Estimated by a model fitted to DFT

{"formula": "film of Ti₃Se₄(101̄0) on BaBr₂(100)", "xc": "ML-estimated r2SCAN+rVV10", "remark": "this method failed a lab check: work of separation", "work of interfacial separation [J m⁻²]": 0.64}
{"formula": "film of ThP(100) on Sc₂Si₂O₇(010)", "xc": "ML-estimated r2SCAN+rVV10", "remark": "this method failed a lab check: work of separation", "work of interfacial separation [J m⁻²]": 1.61}
{"formula": "film of Ta₅N₆(0001) on CaMg₂N₂(0001)", "xc": "ML-estimated r2SCAN+rVV10", "remark": "this method failed a lab check: work of separation", "work of interfacial separation [J m⁻²]": 2.13}
{"formula": "film of WP₂(010) on V₂AlC(101̄0)", "xc": "ML-estimated r2SCAN+rVV10", "work of interfacial separation [J m⁻²]": 1.68}
{"formula": "film of Sb₂Te(0001) on BaSiN₂(010)", "xc": "ML-estimated r2SCAN+rVV10", "remark": "this method failed a lab check: work of separation", "work of interfacial separation [J m⁻²]": 0.46}
{"formula": "film of BaZnO₂(011̄2) on tetragonal BaTiO₃(110)", "xc": "ML-estimated r2SCAN+rVV10", "work of interfacial separation [J m⁻²]": 1.76}
{"formula": "R-3c Ni3C(10-14) on Fm-3m LaBi(100)", "xc": "ML-estimated r2SCAN+rVV10", "work of interfacial separation [J m⁻²]": 2.18}
{"formula": "film of K(110) on Ga-terminated 211 MAX-type Ti₂GaC(0001)", "xc": "ML-estimated r2SCAN+rVV10", "remark": "this method has passed no lab check, and failed one on pairs that react", "work of separation (WoS) [J m⁻²]": 0.89}
{"formula": "film of Sn(110) on CuInSe₂(110)", "xc": "ML-estimated r2SCAN+rVV10", "remark": "this method failed a lab check: work of separation", "work of interfacial separation [J m⁻²]": 0.67}
{"formula": "film of NiTe₂(0001) on Ta₃B₂(100)", "xc": "ML-estimated r2SCAN+rVV10", "work of interfacial separation [J m⁻²]": 2.23}
{"formula": "film of Te₂O₅(001) on Mg₂SiO₄(010)", "xc": "ML-estimated r2SCAN+rVV10", "work of interfacial separation [J m⁻²]": 1}
{"formula": "P41212 SiO2(001) on P42/nmc HfO2(100)", "xc": "ML-estimated r2SCAN+rVV10", "work of interfacial separation [J m⁻²]": 2.92}
{"formula": "film of Rb₂O(111) on GaAs(110)", "xc": "ML-estimated r2SCAN+rVV10", "work of interfacial separation [J m⁻²]": 0.35}
{"formula": "Cmcm ScGe2(001) on Fm-3m HoS(100)", "xc": "ML-estimated r2SCAN+rVV10", "work of interfacial separation [J m⁻²]": 1.42}
{"formula": "P63/mcm Zr5Al3C(10-10) on Cmmm Ta5B6(010)", "xc": "ML-estimated r2SCAN+rVV10", "work of interfacial separation [J m⁻²]": 4.43}
{"formula": "film of Hf₅Ge₃(101̄0) on ScPtSb(110)", "xc": "ML-estimated r2SCAN+rVV10", "remark": "this method failed a lab check: work of separation", "work of interfacial separation [J m⁻²]": 3.07}
{"formula": "film of NbSe₂(0001) on Ca₄As₂O(101)", "xc": "ML-estimated r2SCAN+rVV10", "remark": "this method failed a lab check: work of separation", "work of interfacial separation [J m⁻²]": 0.93}
{"formula": "film of Pd₇Se₂(101̄) on NbPd₃(001)", "xc": "ML-estimated r2SCAN+rVV10", "work of interfacial separation [J m⁻²]": 4.48}
{"formula": "film of Ba₂ZnO₃(001) on PdSe₂(001)", "xc": "ML-estimated r2SCAN+rVV10", "work of interfacial separation [J m⁻²]": 0.69}
{"formula": "film of LiPb(101̄1) on PtS₂(0001)", "xc": "ML-estimated r2SCAN+rVV10", "remark": "this method failed a lab check: work of separation", "work of interfacial separation [J m⁻²]": 1.12}
{"formula": "film of CaMgC₂O₆(213̄4) on GeSe(100)", "xc": "ML-estimated r2SCAN+rVV10", "work of interfacial separation [J m⁻²]": 0.3}
{"formula": "film of Ti₅Te₄(100) on GdAlO₃(100)", "xc": "ML-estimated r2SCAN+rVV10", "remark": "this method failed a lab check: work of separation", "work of interfacial separation [J m⁻²]": 0.89}
{"formula": "film of WP₂(021) on CaCd₂As₂(0001)", "xc": "ML-estimated r2SCAN+rVV10", "remark": "this method failed a lab check: work of separation", "work of interfacial separation [J m⁻²]": 0.89}
{"formula": "film of ZrIr₃(100) on RbBr(100)", "xc": "ML-estimated r2SCAN+rVV10", "remark": "this method failed a lab check: work of separation", "work of interfacial separation [J m⁻²]": 0.51}